Estimated by a model fitted to DFT

Calculations on a nearest-neighbor pair of Li at a C site and As in place of one C atom in cubic diamond (C) with surrogate HSE06 (remark: shallow levels aren't counted) yield a transition level for 0/-1 relative to the VBM of 3.04 eV.